Rough figures, taken from calculations and perturbed at random.

Approximate HSE puts the ε(0/-) − Ev for a defect pair of a fluorine-for-oxygen substitution and a zirconium-for-lanthanum substitution in A-La2O3 at 4.62 eV.
Density functional theory with approximate PBE0 puts the ε(0/-) − Ev for a defect pair of an aluminum-for-silicon substitution and a gallium-for-silicon substitution in α-quartz SiO2 at about 1.62 eV.
Q: What is the approximate r²SCAN ε(2-/4-) − Ev for Ba on Hf's site next to Mg on Hf's site in monoclinic HfO2 (P21/c) (remark: the host may rearrange around Ba_Hf–Mg_Hf(-2))? A: about 1.60 eV.
Checked the approximate r²SCAN ε(-/3-) − Ev for a defect pair of a sulfur-for-oxygen substitution and a nitrogen interstitial in m-HfO2 (remark: S_O–N_i(-1) can rearrange into a lower defect; S_O–N_i(-3) may not be converged; S_O–N_i can rearrange into a lower defect; a level of S_O–N_i may be missing) and got 2.81 eV.
Modelling a nitrogen-for-oxygen substitution in cubic Sc2O3 (Ia-3) with approximate PBE0, one finds that the ε(2+/0) − Ev is about 2.63 eV.
For the ε(+/0) − Ev of a defect pair of interstitial oxygen and interstitial oxygen in α-Al2O3 (R-3c), approximate r²SCAN yields about 0.95 eV.
Turning to Hf on Si's site in α-quartz SiO2 (P3221) (remark: at or just beyond a band edge in HSE06), the approximate PBE0 ε(0/-) − Ev amounts to about 8.22 eV.
If approximate r²SCAN is used for a defect pair of a niobium-for-hafnium substitution and a sulfur-for-oxygen substitution in m-HfO2 (remark: Nb_Hf–S_O(+7) may not be converged; a level of Nb_Hf–S_O may be missing), the resulting ε(7+/5+) − Ev is about 0.1 eV.
[approximate HSE] The ε(2+/+) − Ev for a defect pair of a titanium-for-silicon substitution and a nitrogen interstitial in 4H-SiC (P6_3mc) (remark: Ti_Si–N_i can rearrange into a lower defect) is about -0.18 eV.
The table lists the approximate r²SCAN ε(0/-) − Ev for a defect pair of a lanthanum-for-zirconium substitution and a silicon-for-zirconium substitution in monoclinic ZrO2 (P2_1/c) as about -0.15 eV.
Approximate r²SCAN | a defect pair of an aluminum vacancy defect and a hydrogen interstitial in alpha-Al2O3 (R-3c) (remark: the host may rearrange around v_Al–H_i(-4); v_Al–H_i(-4) may not be converged) | ε(2-/4-) − Ev | 6.81 eV
Approximate r²SCAN | a defect pair of a hafnium-for-lanthanum substitution and a nitrogen-for-oxygen substitution in hexagonal La2O3 | ε(3+/0) − Ev | about 1.17 eV
In the approximate PBE0 description of a defect pair of an oxygen-for-nitrogen substitution and a boron vacancy defect in hexagonal BN, the ε(-/2-) − Ev is about 4.1 eV.
If you need the ε(2-/3-) − Ev for a defect pair of a boron-for-gallium substitution and a gallium vacancy defect in zinc-blende GaAs (F-43m) (remark: B_Ga–v_Ga can rearrange into a lower defect), approximate r²SCAN gives 1.10 eV.
The approximate PBE0 ε(0/-) − Ev for an iron-for-aluminum substitution in 2H-AlN is about 4.04 eV.
